# Estimates from a network trained on simulations for real and hypothetical materials (not simulated directly)

Task: estimate the ML-r2SCAN, quasi-harmonic to first order result for ScTm$_6$S$_8$ (Fm$\bar{3}$m).
Answer: r²SCAN orientation-averaged coefficient of linear thermal expansion at 300 K 10 ×10⁻⁶ K⁻¹

Q: What does ML-r2SCAN give for amorphous Ge36Sb9Se32S23 (remark: a learned potential made the glass)?
A: The static relative permittivity is 16.

Q: What does ML-r2SCAN+rVV10 give for hexagonal MoP(10$\bar{1}$0) on top of orthorhombic AuSn$_4$(010) (remark: this method failed a lab check)?
A: The work of separation W$_{sep}$ is 1.3 J/m^2.

Task: estimate the ML-r2SCAN on a learned potential's paths result for Lu migration by the interstitial mechanism in HoLuN2 (C2/m) (charge: 3, path: the easiest).
Answer: migration energy 1.3 eV

Task: estimate the ML-r2SCAN result for amorphous Sc$_{0.79}$Si$_{0.21}$O$_x$ (remark: a learned potential made the glass).
Answer: formation energy per atom (ΔE$_f$) -3.4 eV atom⁻¹

Q: What does ML-r2SCAN+rVV10 give for IrSeF (C2/m)?
A: The effective mass of holes is 1.2 m_0.

Task: estimate the ML-r2SCAN+rVV10 result for BeCl$_2$·4H$_2$O (P2$_1$/c).
Answer: effective mass of holes 9 m_0

Task: estimate the ML-r2SCAN+rVV10 with HSE06 band edges result for trigonal CaI$_2$(0001) with a pyrite-type PdAs$_2$(100) overlayer (remark: this method failed a lab check).
Answer: n-type barrier height 2.2 eV

Q: What does ML-r2SCAN+rVV10 with HSE06 band edges give for monolayer arsenene on Pt(111) (remark: this method failed a lab check)?
A: The n-type barrier height is 0.9 eV.

Q: What does ML-BEEF-vdW, on RPBE's structures give for the (001) surface of W4V3 (C2/m)?
A: The energy of adsorption E$_{ad}$ of oxygen at the BEEF-vdW level is -2.2 eV.

Q: What does ML-r2SCAN+rVV10 with HSE06 band edges give for rhombohedral CaCO$_3$(10$\bar{1}$4) with a face-centered cubic Ag(100) overlayer (remark: this method failed a lab check)?
A: The n-type barrier height is 3.4 eV.

Task: estimate the ML-r2SCAN result for Ta2Zn3 (I4/mmm).
Answer: Drude plasma energy ħΩ_p 5.1 eV